Predictions of a model fitted to DFT for materials that may not exist

ML-r2SCAN+rVV10 gives Ba(110) on Ta-ended Ta2AlC(0001) (211 MAX structure) (remark: this method failed a lab check) a work of separation of 2.02 J/m².
ML-r2SCAN+rVV10 gives Ge4As2Te7(0001) (R-3m) covered by ScAl3(111) (Pm-3m) (remark: this method failed a lab check) a work of separation of 0.72 J/m².
ML-r2SCAN+rVV10 predicts that Ir(001) on W2C(111) (remark: this method failed a lab check) has a work of separation of 4.91 J/m².
ML-r²SCAN gives the (01-2) surface of Ru11ReO47Br (P1) (from the bulk band edges) an ionization energy of 8.16 eV.